Estimates for ideal, clean interfaces

[ML-predicted r²SCAN+rVV10] VIr3(110) (Pm-3m) on SnSb2Te4(0001) (R-3m) (remark: this method failed a lab check: work of separation): ideal work of separation (W_sep) = 2.5 J m-2
[ML-predicted r²SCAN+rVV10] Ru(10-10) (P6_3/mmc) on RbLuO2(0001) (R-3m) (remark: this method failed a lab check: work of separation): ideal work of separation (W_sep) = 0.7 J m-2
[ML-predicted r²SCAN+rVV10] Pm-3m LaCd(100) on Fm-3m RbBr(100) (remark: this method failed a lab check: work of separation): ideal work of separation (W_sep) = 0.3 J m-2
[ML-predicted r²SCAN+rVV10] Pm-3m TiIr3(100) on I4/mcm Mo2B(001): ideal work of separation (W_sep) = 6.7 J m-2
[ML-predicted r²SCAN+rVV10] Ce(001)/Si-ended La2SiO5(010) interface (remark: this method failed a lab check: a work of adhesion's change between two substrates): separation work = 1.1 J m-2
[ML-predicted r²SCAN+rVV10] Zr(10-11) (P6_3/mmc) on Ti(10-10) (P6_3/mmc): ideal work of separation (W_sep) = 3.9 J m-2
[ML-predicted r²SCAN+rVV10] BaHCl(001) (P4/nmm) on MgTe2(100) (Pa-3): ideal work of separation (W_sep) = 0.2 J m-2
[ML-predicted r²SCAN+rVV10] ZnCr2O4(100) (Fd-3m) on ThCl4(001) (I4_1/amd): ideal work of separation (W_sep) = 1.1 J m-2
[ML-predicted r²SCAN+rVV10] P6/mmm CoSn(20-21) on Fd-3m HfW2(111): ideal work of separation (W_sep) = 4.4 J m-2
[ML-predicted r²SCAN+rVV10] C2/m TiO(001) on Pnma Cr3C(010): ideal work of separation (W_sep) = 3.8 J m-2
[ML-predicted r²SCAN+rVV10] Ti2C(111) (Fd-3m) on Ti(0001) (P6_3/mmc): ideal work of separation (W_sep) = 4.8 J m-2
[ML-predicted r²SCAN+rVV10] Pd(001)/NiSi(111) interface (remark: this method has passed no lab check, and failed one on pairs that react): separation work = 4.1 J m-2
[ML-predicted r²SCAN+rVV10] Pt3Sn(111)/B-ended NbB2(0001) interface (remark: this method has passed no lab check, and failed one on pairs that react): separation work = 3 J m-2
[ML-predicted r²SCAN+rVV10] Pnma Ba3GeO(010) on Cmc21 Bi2GeO5(100): ideal work of separation (W_sep) = 1.2 J m-2
[ML-predicted r²SCAN+rVV10] Pd(110) (Fm-3m) on Sc2O2S(0001) (P6_3/mmc) (remark: this method failed a lab check: work of separation): ideal work of separation (W_sep) = 1.2 J m-2
[ML-predicted r²SCAN+rVV10] TiN(001)/B-ended ScB2(11−21) interface (remark: this method has passed no lab check, and failed one on pairs that react): separation work = 2 J m-2
[ML-predicted r²SCAN+rVV10] AgScO2(01-12) (R-3m) on MgCl2(0001) (P-3m1): ideal work of separation (W_sep) = 0.3 J m-2
[ML-predicted r²SCAN+rVV10] ThGe(100) (Fm-3m) on LaNi2(111) (Fd-3m): ideal work of separation (W_sep) = 2 J m-2
[ML-predicted r²SCAN+rVV10] Ru(10-11) (P6_3/mmc) on Al2Ge2O7(11-1) (C2/c) (remark: this method failed a lab check: work of separation): ideal work of separation (W_sep) = 1.3 J m-2
[ML-predicted r²SCAN+rVV10] Pnma NiGe(101) on P63/mmc Be(0001): ideal work of separation (W_sep) = 3.1 J m-2
[ML-predicted r²SCAN+rVV10] Ca(111) (Fm-3m) on Sn(101) (I4_1/amd): ideal work of separation (W_sep) = 1.8 J m-2
[ML-predicted r²SCAN+rVV10] CuZn(110)/HfN(110) interface (remark: this method has passed no lab check, and failed one on pairs that react): separation work = 2.8 J m-2
[ML-predicted r²SCAN+rVV10] Fm-3m SrSe(100) on Fm-3m BaTe(100): ideal work of separation (W_sep) = 0.4 J m-2
[ML-predicted r²SCAN+rVV10] In(101)/LiTaO3(10−10) interface (remark: this method failed a lab check: a work of adhesion's change between two substrates): separation work = 0.4 J m-2
[ML-predicted r²SCAN+rVV10] Nb3Au(100) (Pm-3n) on CaTiO3(100) (Pnma) (remark: this method failed a lab check: work of separation): ideal work of separation (W_sep) = 2.3 J m-2
[ML-predicted r²SCAN+rVV10] Pt(110) (Fm-3m) on HfIr3(100) (Pm-3m): ideal work of separation (W_sep) = 5.5 J m-2
[ML-predicted r²SCAN+rVV10] Pbcn FeAl3Si2(001) on Im-3m Cs(100): ideal work of separation (W_sep) = 1.1 J m-2
[ML-predicted r²SCAN+rVV10] Co2B(110) (I4/mcm) on Nb6C5(110) (C2/m): ideal work of separation (W_sep) = 4.4 J m-2
[ML-predicted r²SCAN+rVV10] TbHg(111) (Pm-3m) on ScPtSb(110) (F-43m) (remark: this method failed a lab check: work of separation): ideal work of separation (W_sep) = 2.1 J m-2
[ML-predicted r²SCAN+rVV10] P4/mmm TiAlN2(001) [rock salt (100)] on Fd-3m MgCu2(110): ideal work of separation (W_sep) = 2.3 J m-2
[ML-predicted r²SCAN+rVV10] Pnma Ca3SiO(001) on Fm-3m Ar(111): ideal work of separation (W_sep) = 0.2 J m-2
[ML-predicted r²SCAN+rVV10] I4/mcm CuAl2(211) on Pm-3m YMg(100): ideal work of separation (W_sep) = 2.7 J m-2